{"formula": "interface between VPd3 and α-Ga2O3 (11-20)", "xc": "ML-r2SCAN", "interface energy [J/m²]": 0.59}